Pm-3m ScAl3(110) on Fm-3m GeTe(100) | ML-r2SCAN+rVV10 (remark: this method failed a lab check) | work of separation per unit area 1.58 J/m²
(110) Ta3AgN2 surface in #63 | ML-r²SCAN | work function φ 4.01 eV
Y2Sn3N6 in #12, S atom occupying a N lattice site (S_N), growth conditions most conducive to defect formation | ML-r2SCAN with HSE06 band edges (remark: further charges may be stable) | defect formation energy at mid-gap 1.91 eV
In3GaAs4 in #215, C atom occupying an As lattice site (C_As) | ML-r2SCAN+rVV10 with HSE06 band edges (remark: further charges may be stable) | (0/-) charge transition level above the VBM 0.03 eV
amorphous Sm0.8Ga0.2O2.3 on a GaN substrate | ML-r2SCAN with hybrid band edges (remark: a learned potential made the glass; this method failed a lab check; 4f levels left out) | electron barrier height 1.56 eV
Si0.5625Ge0.4375/Al0.9375Ga0.0625As on InP(001) | ML-HSE06 + spin-orbit coupling (remark: this method failed a lab check) | band offset CBM(second layer) − CBM(first layer) 0.49 eV
brownmillerite-type Ca2Al2O5, neutral Al-site vacancy (V_Al), in the aluminum-rich limit | ML-r²SCAN | formation energy E_f 10.80 eV
hexagonal GaS(0001) on top of monoclinic Ba2Bi2O5(100) | ML-r2SCAN+rVV10 with HSE06 band edges | band offset VBM(film) − VBM(substrate) -0.33 eV
Zn4SeS3 in R3m, Ni on Zn's site | ML-HSE (remark: further charges may be stable) | (0/-) charge transition level above the VBM 1.93 eV
ZrMo6O20 in #161, O vacancy hopping, ion charge: 2, path: the easiest | ML-r2SCAN on a learned potential's paths | diffusion energy barrier 0.88 eV
FeMoIrGa in #119 | ML-r²SCAN | elastic shear modulus 88 GPa
orthorhombic SrZrO3(010) contacted by NiAs-type RhTe(10-11) | ML-r2SCAN+rVV10 with HSE06 band edges (remark: this method failed a lab check) | electron injection barrier 2.44 eV
LiGeSeS in #1 | ML-HSE06 with spin-orbit coupling where it matters, averaged at 300 K, over all directions | direction-averaged hole mass from HSE06 0.89 m0
Ba3Sr2Y4In6Bi3 in #123 | ML-r2SCAN, from the Fermi surface | average Drude plasma frequency 2.38 eV
MgGa2Se2S2 in #166, antisite Mg on the Ga sublattice (Mg_Ga) | ML-r2SCAN+rVV10 with HSE06 band edges (remark: further charges may be stable) | (+/0) charge transition level above the VBM 0.46 eV
BiAs in #160 | ML-r2SCAN+rVV10, quasi-harmonic to first order | r2SCAN-calculated average linear thermal expansivity at T = 300 K 10.9 ×10⁻⁶ K⁻¹